ZnNi3Sc4 in Pmmm by ML-r2SCAN → longitudinal sound velocity v_L 5.59 km/s
MnCuIO6 in P42nm by ML-r2SCAN → longitudinal sound velocity v_L 6.45 km/s
CrBaO3Cl in P21/c by ML-r2SCAN → longitudinal sound velocity v_L 4.23 km/s
Ga2CaSi2 in P63/mmc by ML-r2SCAN → longitudinal sound velocity v_L 5.43 km/s
Rh6MgNi in Fdd2 by ML-r2SCAN → longitudinal sound velocity v_L 5.83 km/s
Pd15Fe in P4/mmm by ML-r2SCAN → longitudinal sound velocity v_L 4.80 km/s
Y2Tc2Ge2Pt3 in P-1 by ML-r2SCAN → longitudinal sound velocity v_L 4.66 km/s
Ir10NiCuFe2 in Cmc21 by ML-r2SCAN → longitudinal sound velocity v_L 5.16 km/s